Q: What does ML-DFT (r2SCAN) give for a (10-11)-oriented Zr4Mn3Fe3Ni2 surface [P6_3/mmc, No. 194]?
A: The work function is 3.53 eV.